Estimates, from a fitted model

# ML-estimated modulus of rigidity [gigapascals]; ML-estimated Young's modulus [gigapascals]; ML-estimated room-temperature thermal conductivity [W/(m K)]
Cd₀.₉₅Mg₀.₀₅Ga₂O₄ = 60 164 7.1
Ta₂Nb = 58 152 44.2
Ta₃Si₂ = 129 324 20.0
Na3CdCl5 = 10.2 26.0 1.20
Be₂Sn₃S₅ = 22.2 53 1.70
V₅Si₃Ge₃ = 104 256 8.1
AlB₂Ru₂ = 127 311 30.2
Gd6Ta4Zn43 = 54 136 19.4